1. Li2Rh3As in P4/nmm: ML-DFT (r2SCAN) estimated energy band gap 0.00 eV
2. non-crystalline tin-germanium-tellurium (37 at.% Sn, 23 at.% Ge and 40 at.% Te): ML-r2SCAN+rVV10 (remark: a learned potential made the glass) Young modulus 31.2 GPa
3. AcAgO2(O2) in P-1, no. 2, (101) surface, from the bulk band edges: ML-r2SCAN+U ionization potential (IP) 5.61 eV
4. film of Ta(110) on Mg-terminated cubic perovskite-structured KMgF3(001): ML-r2SCAN+rVV10 with HSE06 band edges barrier height ΦBn 3.54 eV
5. Nb4ZnC2Sb in P-6m2, no. 187: ML-DFT (PBEsol) estimated energy band gap 0.00 eV
6. non-crystalline germanium-arsenic-selenium-sulfur (28 at.% Ge, 23 at.% As, 30 at.% Se and 19 at.% S): ML-DFT (r2SCAN) (remark: a learned potential made the glass) static k value 11.2
7. Zr2TiPt3 in Immm, no. 71: ML-r2SCAN+rVV10 formation energy -1.09 eV atom⁻¹
8. Pm-3m VTc(100) on I4/mmm K2MgH4(001): ML-r2SCAN+rVV10 with HSE06 band edges (remark: this method failed a lab check) barrier height ΦBn 0.67 eV
9. bilayer ZrTaS4: ML-r2SCAN+rVV10 (remark: this method failed a lab check) work of adhesion (Wad) 0.320 J m-2
10. LiAl(VO4)(OH) in P-1, no. 2: ML-DFT (r2SCAN) total (electronic + ionic) dielectric constant 9.9
11. Fe2O3(0001) (R-3c)/Ga2O3(110) (Ia-3) interface: ML-r2SCAN+rVV10 with HSE06 band edges band offset VBM(Fe2O3) − VBM(Ga2O3) 0.94 eV
12. Sr4Sb3 in I-43d, no. 220: ML-DFT (r2SCAN) modulus of rigidity 17.7 GPa
13. Ca3Pd2Au in P4/mmm, no. 123: ML-DFT (r2SCAN) formation energy -0.71 eV atom⁻¹
14. Sr2MgAlGa4 in R-3, no. 148: ML-DFT (r2SCAN) K0 46.3 GPa
15. Ta2Ru6C in Fm-3m, no. 225: ML-DFT (r2SCAN) resistivity ρ at 300 K 15.8 uOhm cm
16. Fe3Sn4Si in P-1: ML-DFT (r2SCAN) modulus of rigidity 37.2 GPa
17. Cd2PbO3 in Cmc21, (010) surface: ML-DFT (r2SCAN) ionization potential (IP) 5.14 eV
18. amorphous Al2O3 covered by crystalline TaC: ML-DFT (r2SCAN) (remark: a learned potential made the glass; this method failed a lab check) Φm,eff 3.80 eV
19. amorphous C43Al32Ga14Ta11 oxide: ML-r2SCAN with HSE06's shift (remark: a learned potential made the glass; this method failed a lab check) estimated E_Tauc 5.38 eV
20. Ba3Sn3N4 in Pmma: ML-DFT (r2SCAN) K0 44.7 GPa
21. non-crystalline La32.1Ta5.7O62.3: ML-r2SCAN with HSE06's shift (remark: a learned potential made the glass; this method failed a lab check) estimated E_Tauc 4.99 eV
22. amorphous silicon zirconium oxynitride (Si0.77Zr0.23O0.615N0.923): ML-r2SCAN+rVV10 (remark: a learned potential made the glass) mass density (ρ) 3.51 g/cc
23. AlGaGe2B2As6 in P-1, no. 2, temperature: 300: ML-DFT (r2SCAN) average lattice thermal conductivity κL at 300 K without isotope scattering (Boltzmann transport equation, r2SCAN) 25.8 W m⁻¹ K⁻¹
24. Nb2Se(001) (C2/m) grown on YF3(010) (Pnma): ML-r2SCAN+rVV10 (remark: this method failed a lab check) ideal work of separation (W_sep) 0.47 J m-2